Output of a DFT surrogate for possibly hypothetical materials:

ML-r2SCAN meta-GGA gives AcAu3Ga4O12 (space group P21) an effective mass of a hole (m*h) of 4 m_e.
ML-r2SCAN meta-GGA gives KMgPO4 (space group P21) an effective mass of a hole (m*h) of 8 m_e.
ML-r2SCAN meta-GGA gives Pb3W2O9 (space group R-3c) an effective mass of a hole (m*h) of 1.6 m_e.
ML-r²SCAN+U gives Rb2HgPdF6 (space group No. 225) an effective mass of a hole (m*h) of 1.1 m_e.
ML-r²SCAN+U predicts that Ni2CeO4 (space group No. 65) has an effective mass of a hole (m*h) of 1.8 m_e.
ML-r²SCAN+U predicts that Ca3Cu2Ni(PO4)4 (space group No. 4) has an effective mass of a hole (m*h) of 11 m_e.
ML-r²SCAN+U gives Ti5In16O33 (space group No. 22) an effective mass of a hole (m*h) of 8 m_e.
ML-r2SCAN meta-GGA predicts that Cs6VI3F24 (space group No. 156) has an effective mass of a hole (m*h) of 48 m_e.
ML-r2SCAN meta-GGA predicts that Cs3KMgZnSn2 (space group P2/c) has an effective mass of a hole (m*h) of 1.6 m_e.
ML-r²SCAN+rVV10 predicts that C15H14Cl2O4 (space group C2/c) has an effective mass of a hole (m*h) of 10 m_e.
ML-r2SCAN meta-GGA gives Ag6MnF8 (space group Cmmm) an effective mass of a hole (m*h) of 3.0 m_e.
ML-r2SCAN meta-GGA gives K5Na5Cu2F16 (space group No. 166) an effective mass of a hole (m*h) of 27 m_e.
ML-r²SCAN+U+rVV10 predicts that MgMn2Br6 (space group No. 12) has an effective mass of a hole (m*h) of 2.2 m_e.
ML-r²SCAN+rVV10 gives Ba2CeAg2S5 (space group No. 12) an effective mass of a hole (m*h) of 1.2 m_e.
ML-r2SCAN meta-GGA gives Bi5B3O12 (space group No. 1) an effective mass of a hole (m*h) of 4 m_e.
ML-r²SCAN+U predicts that Sr2BiVO6 (space group No. 12) has an effective mass of a hole (m*h) of 1.1 m_e.
ML-r²SCAN+U predicts that Bi2GeGaO6 (space group No. 146) has an effective mass of a hole (m*h) of 2.2 m_e.
ML-r2SCAN meta-GGA gives Na22HoIn7F46 (space group No. 4) an effective mass of a hole (m*h) of 37 m_e.
ML-r²SCAN+rVV10 gives PbSn3S4 (space group No. 6) an effective mass of a hole (m*h) of 0.4 m_e.
ML-r²SCAN+U gives CoPaRuO6 (space group No. 163) an effective mass of a hole (m*h) of 4 m_e.
ML-r2SCAN meta-GGA gives Al3Ga9Fe2P20 (space group No. 1) an effective mass of a hole (m*h) of 2.7 m_e.
ML-r²SCAN+U gives Na6Mn2PbCl14 (space group I222) an effective mass of a hole (m*h) of 7 m_e.
ML-r2SCAN meta-GGA predicts that Sn4YSb3O13 (space group R3m) has an effective mass of a hole (m*h) of 3 m_e.
ML-r2SCAN meta-GGA predicts that ordered In0.5Ga1.5O3 (space group No. 193) has an effective mass of a hole (m*h) of 3.2 m_e.
ML-r2SCAN meta-GGA predicts that KTiS2F (space group No. 11) has an effective mass of a hole (m*h) of 0.7 m_e.
ML-r2SCAN meta-GGA predicts that Zr24AsO47 (space group No. 1) has an effective mass of a hole (m*h) of 19 m_e.
ML-r2SCAN meta-GGA gives MgBeNH (space group P4/nmm) an effective mass of a hole (m*h) of 1.1 m_e.
ML-r²SCAN+rVV10 gives C5H8ClNO3 (space group P212121) an effective mass of a hole (m*h) of 9 m_e.
ML-r2SCAN meta-GGA predicts that Ge19Te8 (space group R3c) has an effective mass of a hole (m*h) of 0.5 m_e.
ML-r²SCAN+rVV10 gives C13H10N2O4 (space group No. 2) an effective mass of a hole (m*h) of 8 m_e.
ML-r²SCAN+rVV10 gives Rb4NbAs3Se12 (space group No. 58) an effective mass of a hole (m*h) of 1.9 m_e.
ML-r2SCAN meta-GGA gives MgAl2GeP4 (space group Pmn21) an effective mass of a hole (m*h) of 0.7 m_e.